Values estimated by a neural network for known or invented materials (not simulated directly).

[ML-r²SCAN+U] tetragonal Ba2FeHfO6 (I4/mmm): maximum local spin magnetic moment μ_spin within a sphere = 3.47 μB
[ML-r²SCAN+U] monoclinic GeBaMoO6 (Pc): maximum local spin magnetic moment μ_spin within a sphere = 0.78 μB
[ML-r²SCAN+U] monoclinic ZnGe2VO6 (P21/c): maximum local spin magnetic moment μ_spin within a sphere = 2.23 μB
[ML-r²SCAN+U] Sr2Co(SeO3)2Br2 (P21/c): maximum local spin magnetic moment μ_spin within a sphere = 2.64 μB
[ML-r²SCAN+U] monoclinic BaMn8O14 (P21): maximum local spin magnetic moment μ_spin within a sphere = 3.57 μB
[ML-r²SCAN+U] triclinic Y7BiMn8Te8O48 (P-1): maximum local spin magnetic moment μ_spin within a sphere = 3.49 μB
[ML-r²SCAN+U] ZnCo2(VO4)2(OH)2 (P21/c): maximum local spin magnetic moment μ_spin within a sphere = 2.54 μB
[ML-r2SCAN meta-GGA] cubic W4Fe7Si6 (Im-3m): maximum local spin magnetic moment μ_spin within a sphere = 1.78 μB